Machine-learning estimates, not calculations

When the N_O-Si_O complex in monoclinic hafnium(IV) oxide (space group P2₁/c, no. 14) is calculated with estimated hybrid DFT (HSE06), the binding energy (positive if they attract) (N_O(-1) + Si_O(+4) → N_O–Si_O(+3)) is 2.82 eV. When the Ge_Al-P_Al complex in alpha-aluminum(III) oxide is calculated with estimated hybrid DFT (HSE06), the binding energy (positive if they attract) (Ge_Al(-1) + P_Al(0) → Ge_Al–P_Al(-1)) is 1.13 eV.